(100) BrHo surface in Fm3̄m
functional: ML-r2SCAN+rVV10
surface energy: 0.28 J/m2